Estimates, from a fitted model

# ML-estimated work function [eV]; ML-estimated mean atomic volume [Å³ per atom]
CeB5.952Ga0.248, 2.72, 10.3
Tc0.94Fe0.06, 4.91, 14.2
Y0.4Er0.6GeAu, 3.79, 20
KScTe2, 4.21, 32
CH5N2Sn0.12Ge0.88Br3, 5.06, 16.9
YGaSn2, 4.17, 24
W0.8Mo0.2Se2, 5.06, 20
La2NbRe12As9, 4.42, 16.8
CH6NGeI3, 4.76, 19.2
BaSb6, 4.12, 34
GaGeNi, 4.68, 14.6
Na3LiAs23, 4.55, 25
Bi2Te2.46Se0.54, 5.11, 33
V0.087Nb0.783B2, 4.49, 9.0
Ag0.8Li1.2CuPS4, 5.55, 19.1
Rb2AgCl3, 4.06, 31
KNi2As2, 1.55, 19.9
LaB4.5675Cu1.5225, 3.07, 11.1
BaS6, 4.70, 26
RuOCl, 5.48, 16.2
Mg2Al11, 4.11, 17.8
Ta2GeS4, 4.57, 19.3
NaAsH21Se3N7, 4.84, 11.3
RbAuI4, 4.97, 41